Learned estimates of DFT results for possibly hypothetical materials (not simulated directly).

We ran ML-r²SCAN+rVV10 with HSE06 band edges on Fm-3m LiBr(100) on Pmn21 Cu2CdSiSe4(110) and found that its VBO (film relative to the substrate) is -1.90 eV.
When In3RhW7Se20 (P3121, No. 152) is calculated with ML-r²SCAN+rVV10, the modulus of rigidity (G) is 24.9 GPa.
We ran ML-r²SCAN+rVV10 on BaAl2SiS6 (P1, No. 1) (at a temperature of 300 K) and found that its κ_lat without phonon-isotope scattering is 1.32 W/m-K.
When a (001)-oriented surface of ScTi5Pd6 (C2/m, No. 12) is calculated with ML-RPBE, the RPBE-calculated oxygen adsorption energy ΔE_O* is -2.01 eV.
When HfGa15Ni2W7 (P3m1) is calculated with ML-r2SCAN meta-GGA, the ΔHf is -0.08 eV per atom.
When a (331)-oriented surface of K2NaMoF6 (Fm-3m, No. 225) (from the bulk band edges) is calculated with ML-HSE06 hybrid DFT, the valence band maximum below the vacuum level is 4.41 eV.
We ran ML-r2SCAN meta-GGA on Hf5SnSb3 (P63/mcm) and found that its electrical resistivity at 300 K is 61 μΩ·cm.
We ran ML-r2SCAN meta-GGA on the Rh impurity in Cu at T = 450 K and found that its ΔG_seg at grain boundaries is -0.13 eV.
When Y2V2Ge2C (I4/mmm, No. 139) is calculated with ML-r2SCAN meta-GGA, the estimated VBM–CBM gap is 0.00 eV.
We ran ML-r2SCAN meta-GGA on NaHg3Mn2O6 (C2/m, No. 12) and found that its incompressibility is 86 GPa.
We ran ML-r2SCAN meta-GGA on BaRu2O6 (P-31m, No. 162) and found that its modulus of rigidity (G) is 37.0 GPa.
When BaLaLuTiO6 (Pc, No. 7) is calculated with ML-r2SCAN meta-GGA, the high-frequency dielectric constant ε∞ is 4.88.
When the junction between In0.375Ga0.625As0.875Sb0.125 and CdMgSe (12.5% Cd), coherently strained to (001)-oriented InP is calculated with ML-HSE06 + spin-orbit coupling (remark: this method failed a lab check), the CBO (second layer relative to the first layer) is 0.83 eV.
We ran ML-r2SCAN meta-GGA on ZnAl2Se2S2 (Pm, No. 6) and found that its effective mass of holes is 0.95 mₑ.
When a-Sc0.58Si0.42O1.308N0.268 is calculated with ML-r2SCAN meta-GGA (remark: a learned potential made the glass), the estimated band gap Eg including band-tail states is 3.40 eV.
When amorphous SiO2/HfO2 with an oxide layer of 50% Ho and 50% Ta is calculated with ML-r2SCAN meta-GGA (remark: a learned potential made the glass; this method failed a lab check; the HfO2 is largely crystalline), the ΔVth is -0.150 V.
We ran an ML model of a learned potential on a-(SiO2)0.675(La2O3)0.298(Sc2O3)0.026 and found that its specific mass is 4.39 g/cm^3.
When tungsten (110)/lithium carbonate (001) (zabuyelite type) is calculated with ML-r²SCAN+rVV10 (remark: this method failed a lab check), the ideal work of separation (W_sep) is 0.48 J/m^2.
We ran ML-r²SCAN with HSE06's shift on a-P49S51 (remark: a learned potential made the glass; this method failed a lab check) and found that its estimated E_Tauc is 2.39 eV.
When a-B82C18 (1.886 g/cm3) is calculated with ML-r²SCAN+rVV10 (remark: a learned potential made the glass), the ΔEf is 0.36 eV per atom.
When Ra2Cu3O5 (Cmmm) is calculated with ML-r2SCAN meta-GGA, the average linear thermal expansivity at T = 300 K is 12.6 ppm/K.
When HfTiC (C2/m, No. 12) is calculated with ML-r²SCAN+rVV10, the estimated VBM–CBM gap is 0.00 eV.
When C incorporated on the P sublattice in TlIn2GaP4 (R3m, No. 160) is calculated with ML-HSE06 hybrid DFT (remark: further charges may be stable), the ε(-/0) − Ev is 0.05 eV.
When two-layer TaNi2TeSe is calculated with ML-r²SCAN+rVV10 (remark: this method failed a lab check), the interfacial work of separation is 0.366 J/m^2.
We ran ML-r²SCAN+rVV10 on a (301)-oriented surface of La3YO2 (I4/mmm, No. 139) and found that its electron work function is 2.77 eV.
We ran ML-r2SCAN meta-GGA on SiPb3Se3S5 (P-1, No. 2) and found that its ΔHf is -0.52 eV per atom.
When BaZn2AsN (Cmcm) is calculated with ML-DFT (PBEsol), the estimated VBM–CBM gap is 0.00 eV.
When the junction between InGaP (18.75% In) and Al0.6875Ga0.3125P0.25Sb0.75, coherently strained to (001)-oriented InP is calculated with ML-HSE06 + spin-orbit coupling (remark: this method failed a lab check), the CBO (second layer relative to the first layer) is 0.45 eV.
We ran ML-r2SCAN meta-GGA on an isolated Mn solute atom in fcc rhodium and found that its heat of solution ΔH_sol from the pure element is -0.84 eV.
When a (010)-oriented surface of Sr4HfZr2O10 (Cmcm, No. 63) is calculated with ML-RPBE, the COOH adsorption energy (RPBE) is 0.12 eV.
We ran ML-r2SCAN meta-GGA on a neutral Li vacancy in Li4MnZn3CoS7 (I-4m2) (Li-rich) and found that its defect formation energy is 2.75 eV.
When the Re impurity in Al at T = 900 K is calculated with ML-r2SCAN meta-GGA, the ΔG_seg at grain boundaries is -0.29 eV.